Formula, Space group, Case, Method, Remark, Result
Cu3AsS4, Pmn2_1, "vacant As site, optimal growth conditions for forming the defect", ML-r2SCAN with HSE06 band edges, further charges may be stable, defect formation enthalpy with the Fermi energy at midgap 1.77 eV
In3Al2N5, C2, "(10-1) surface, from the bulk band edges", ML-HSE, -, ionization energy 5.94 eV